Surrogate-model predictions

formula, method, remark, interfacial work of separation [J m-2]
HfO₂(001) [Pbca] covered by Ca₂Sn(100), estimated r2SCAN+rVV10, -, 1.3
BaWO₄(001) covered by NaCl(110), estimated r2SCAN+rVV10, -, 0.5
Tm₂O₂S(0001) covered by Hf(10-11), estimated r2SCAN+rVV10, this method failed a lab check: work of separation, 2.8
hexagonal Co(10-10) covered by TaC(100), estimated r2SCAN+rVV10, -, 2.8